At the ML-r2SCAN+rVV10 with HSE06 band edges level, a CoAl(110) coating on rhombohedral trifluoride-type AlF3(11−20) shows an electron barrier of 2.31 eV.
According to ML-r2SCAN+rVV10 with HSE06 band edges, a Cu(001) coating on SiO2(110) (rutile type) has an electron barrier of 3.46 eV.
According to ML-r2SCAN+rVV10 with HSE06 band edges, a CuZn(110) coating on fluorite-type CeO2(111) has an electron barrier of 0.82 eV.
At the ML-r2SCAN+rVV10 with HSE06 band edges level, a Ru(0001) coating on lithium metasilicate-type Li2SiO3(100) shows an electron barrier of 3.27 eV.
According to ML-r2SCAN+rVV10 with HSE06 band edges, Al3Sc(111) on YVO4(110) (zircon structure) has an electron barrier of 0.28 eV.
At the ML-r2SCAN+rVV10 with HSE06 band edges level, Ag(001) on Ga2O3(100) (β-gallia structure) shows an electron barrier of 0.35 eV.
At the ML-r2SCAN+rVV10 with HSE06 band edges level, a Sb(0001) coating on rock salt-type KBr(001) shows an electron barrier of 3.12 eV.
At the ML-r2SCAN+rVV10 with HSE06 band edges level, an Au(111) coating on lithium niobate-type LiNbO3(11−20) shows an electron barrier of 1.26 eV.
At the ML-r2SCAN+rVV10 with HSE06 band edges level, Bi(0001) on MgSiN2(010) (β-NaFeO2 structure) shows an electron barrier of 3.13 eV.
According to ML-r2SCAN+rVV10 with HSE06 band edges, a CuPd(110) coating on In2O3(110) (bixbyite type) has an electron barrier of 0.21 eV.
According to ML-r2SCAN+rVV10 with HSE06 band edges, a La(111) coating on SiO2(110) (rutile type) has an electron barrier of 2.89 eV.
According to ML-r2SCAN+rVV10 with HSE06 band edges, an Os(0001) coating on rock salt-type MgO(001) has an electron barrier of 4.27 eV.
According to ML-r2SCAN+rVV10 with HSE06 band edges, a Zn(0001) coating on ilmenite-type MgTiO3(0001) has an electron barrier of 1.73 eV.
According to ML-r2SCAN+rVV10 with HSE06 band edges, a Cd(0001) coating on Mg-terminated cubic perovskite-type KMgF3(001) has an electron barrier of 4.33 eV.
At the ML-r2SCAN+rVV10 with HSE06 band edges level, a Ru(0001) coating on rock salt-type NaF(110) shows an electron barrier of 3.56 eV.
At the ML-r2SCAN+rVV10 with HSE06 band edges level, an Ag(111) coating on orthorhombic perovskite-type YAlO3(001) shows an electron barrier of 3.61 eV.
At the ML-r2SCAN+rVV10 with HSE06 band edges level, a La(111) coating on B-type pentoxide-type Nb2O5(100) shows an electron barrier of 0.34 eV.
At the ML-r2SCAN+rVV10 with HSE06 band edges level, a Cu3Au(111) coating on rutile-type MgF2(110) shows an electron barrier of 3.07 eV.
According to ML-r2SCAN+rVV10 with HSE06 band edges, a TiN(001) coating on lithium niobate-type LiTaO3(11−20) has an electron barrier of 0.94 eV.
According to ML-r2SCAN+rVV10 with HSE06 band edges, a Bi(0001) coating on Al-terminated γ-LiAlO2-type LiAlO2(101) has an electron barrier of 3.04 eV.
According to ML-r2SCAN+rVV10 with HSE06 band edges, an In(101) coating on SnO2-terminated cubic perovskite-type BaSnO3(001) has an electron barrier of -0.30 eV.
According to ML-r2SCAN+rVV10 with HSE06 band edges, a Pd(001) coating on TiO2-terminated cubic perovskite-type BaTiO3(001) has an electron barrier of 0.46 eV.
At the ML-r2SCAN+rVV10 with HSE06 band edges level, Ti(0001) on LiYF4(101) (scheelite structure) shows an electron barrier of 3.10 eV.
According to ML-r2SCAN+rVV10 with HSE06 band edges, a NiAl(110) coating on rock salt-type KCl(001) has an electron barrier of 3.65 eV.